Crystal & Symmetry & Method & Result \\
\hline
MoCo$_2$In intermetallic & Pmmn, No. 59 & ML-DFT-r2SCAN & L* 81 \\
MgAg6In & I4/mmm & ML-DFT-r2SCAN & imaginary part of the interband dielectric function at 5 eV 3.2 \\
VCo$_4$Re$_3$ intermetallic & R$\bar{3}$m, No. 166 & ML-DFT-r2SCAN & absolute spin polarisation at the Fermi level 1 % \\
L12-ordered Au$_3$Cu & - & ML-DFT-r2SCAN & elastic modulus 69 GPa \\
niobium nickel germanide NbNi$_7$Ge$_2$ & I4/mmm, No. 139 & ML-DFT-r2SCAN & bulk/shear modulus ratio 2.8 \\
sodium indium gallium sulfide NaIn$_2$GaS$_3$ & Pnnm, No. 58 & an ML model of an independent-particle absorption spectrum (r2SCAN, shifted to HSE06's gap) & optical birefringence at 589 nm 0.4 \\
B5H16Cl2MgO9P2 & P-1 & ML-r2SCAN+rVV10 & stiffness coefficient c$_{13}$ 14 GPa \\
strontium lanthanum boride SrLaB$_{12}$ & Fm$\bar{3}$m, No. 225 & ML-DFT-r2SCAN & N(E$_F$) 0.07 per eV per atom \\